The numbers that follow are not calculations or measurements: all are machine-learned estimates of what the specified method would give. Some random noise has been added.

As for Mg on a host lattice site at the germanium(100) face beneath a layer of pentatantalum trisilicide (remark: an idealized interface), the dopant segregation energy (positive if the dopant prefers the semiconductor interior to every interface site) with ML-predicted DFT-r2SCAN comes out at -2.6 eV.
Modelling Se occupying one Si site at the junction of LaRh₃ (relaxed from COD 1539391) and silicon(111) (remark: an idealized interface) with ML-predicted DFT-r2SCAN, one finds that the segregation energy (minimum dopant energy over interface sites minus its energy within the semiconductor) is about -2.02 eV.
The entry for the gold(111)/BaO-ended barium zirconate (001) (cubic perovskite type) stack with 5.1 Al atoms per square nanometre between the layers (remark: not checked against measurements) records the ML-predicted DFT-r2SCAN relaxed separation work (lower of the values for leaving the impurity on the film or on the substrate) as about 1.74 J/m².
We report the ML-predicted DFT-r2SCAN interfacial work of separation (both surfaces relaxed, impurity retained by the one that binds it more strongly) for silver(111) bonded to ruthenium dioxide (101) (rutile type) with 1.1e15 Cl atoms per square centimetre in between (remark: not checked against measurements) as 0.76 J/m².
Based on ML-predicted DFT-r2SCAN, the interfacial dopant segregation energy for a single C atom replacing Ge at the junction of CuGa₂ and germanium(110) (remark: an idealized interface) is estimated at -0.30 eV.
